Estimates for ideal, clean interfaces

ML-r²SCAN+rVV10 predicts that Pm-3m TiRe(111) with a P2_13 RhSi(111) overlayer has a work of separation of 4.99 J/m².

ML-r²SCAN+rVV10 predicts that P6_3/mmc Cd(0001) with an Im-3m Fe(111) overlayer has a work of separation of 2.07 J/m².

ML-r²SCAN+rVV10 predicts that Pm-3m FeRh(100) with an Im-3m W(110) overlayer has a work of separation of 4.92 J/m².

ML-r²SCAN+rVV10 predicts that Pnma NdGaO3(100) on R3c BiAlO3(11-20) has a work of separation of 3.15 J/m².

ML-r²SCAN+rVV10 predicts that the interface between Ni(001) and HfSiO4(101) (remark: this method failed a lab check: a work of adhesion's change between two substrates) has a work of separation of 1.52 J/m².

ML-r²SCAN+rVV10 gives Pm-3m NbIr3(110) with a Cmcm VB(001) overlayer a work of separation of 6.31 J/m².

ML-r²SCAN+rVV10 predicts that Cmcm BaZnOS(110) with an I-42d AgGaSe2(103) overlayer has a work of separation of 0.75 J/m².

ML-r²SCAN+rVV10 predicts that the interface between TiAl(101) and BaO(110) (remark: this method failed a lab check: a work of adhesion's change between two substrates) has a work of separation of 1.52 J/m².

ML-r²SCAN+rVV10 predicts that P-42_1m AgYTe2(100) with a P4_2/mnm RuO2(100) overlayer (remark: this method failed a lab check: work of separation) has a work of separation of 1.39 J/m².

ML-r²SCAN+rVV10 predicts that Fm-3m LaH2(111) with a P4/nmm ZrSiS(001) overlayer has a work of separation of 1.42 J/m².

ML-r²SCAN+rVV10 gives P6_3/mmc Nd(0001) with a Fd-3m LuRh2(100) overlayer a work of separation of 3.3 J/m².

ML-r²SCAN+rVV10 predicts that Fd-3m HfMo2(111) with a Pm-3m VRh3(100) overlayer has a work of separation of 5.67 J/m².

ML-r²SCAN+rVV10 gives P-3m1 Sc2C(0001) with a Pm-3m MgAu(111) overlayer a work of separation of 2.7 J/m².

ML-r²SCAN+rVV10 gives P63/mmc Zr(0001) on F-43m SiC(111)A (remark: this method failed a lab check: work of separation) a work of separation of 5.26 J/m².

ML-r²SCAN+rVV10 predicts that P-62m TaN(11-20) with a P4/mmm CuAu(101) overlayer has a work of separation of 1.93 J/m².

ML-r²SCAN+rVV10 gives R-3m SrSn2As2(0001) with a Pm-3n V3Si(111) overlayer a work of separation of 2 J/m².

ML-r²SCAN+rVV10 gives P2/c ScTaO4(110) with a P2_13 CoSi(110) overlayer (remark: this method failed a lab check: work of separation) a work of separation of 0.96 J/m².

ML-r²SCAN+rVV10 gives P-4m2 AlInP2(112) [zincblende (110)] with a Pm-3m Ba3SnO(110) overlayer (remark: this method failed a lab check: work of separation) a work of separation of 1.17 J/m².

ML-r²SCAN+rVV10 gives P4_2/mnm MgF2(110) with an Im-3m V(110) overlayer (remark: this method failed a lab check: work of separation) a work of separation of 0.93 J/m².

ML-r²SCAN+rVV10 gives R-3m RbLaS2(10-14) with a Fm-3m PbTe(110) overlayer a work of separation of 0.46 J/m².

ML-r²SCAN+rVV10 predicts that R-3c TeO3(0001) with an I-42d SiO2(101) overlayer has a work of separation of 3.17 J/m².

ML-r²SCAN+rVV10 predicts that P2_1/m HfSe3(001) with a P6_3/mmc Ru(10-10) overlayer (remark: this method failed a lab check: work of separation) has a work of separation of 1.88 J/m².

ML-r²SCAN+rVV10 predicts that Pnma CaTiO3(100) with a F-43m CdSe(110) overlayer has a work of separation of 0.47 J/m².

ML-r²SCAN+rVV10 gives Fd-3m YRh2(111) with a P6_3/mmc Nb2AlC(0001) overlayer a work of separation of 3.96 J/m².

ML-r²SCAN+rVV10 gives Pm-3m Po(100) with a Pm-3m NiAl(110) overlayer a work of separation of 1.06 J/m².

ML-r²SCAN+rVV10 predicts that P4/nmm ZrSiSe(001) on Pm-3n Mo3Si(100) has a work of separation of 1.73 J/m².

ML-r²SCAN+rVV10 predicts that Cmcm SnSe(010) with an Im-3m Ta(110) overlayer (remark: this method failed a lab check: work of separation) has a work of separation of 2.82 J/m².

ML-r²SCAN+rVV10 predicts that P6_3/mmc NbSe2(0001) with a Pm-3m ScAl3(110) overlayer has a work of separation of 1.64 J/m².

ML-r²SCAN+rVV10 predicts that I-43d Y2C3(110) with an I4/mmm HfH2(101) overlayer has a work of separation of 1.72 J/m².

ML-r²SCAN+rVV10 predicts that I4/mcm W5Si3(110) with a Fm-3m Ir(111) overlayer has a work of separation of 5.81 J/m².

ML-r²SCAN+rVV10 gives Immm K2PtS2(011) with a R-3m PdCoO2(01-12) overlayer (remark: this method failed a lab check: work of separation) a work of separation of 0.8 J/m².

ML-r²SCAN+rVV10 gives the interface between TiN(001) and NbO(110) (remark: this method has passed no lab check, and failed one on pairs that react) a work of separation of 2.41 J/m².